Machine-learning estimates, not calculations

## film of ScAl<sub>3</sub>C<sub>3</sub> (0001) [P6<sub>3</sub>/mmc] on tungsten diselenide (0001) [P6<sub>3</sub>/mmc]
ML-predicted r2SCAN+rVV10 results
work of separation (WoS): 1.2 J m-2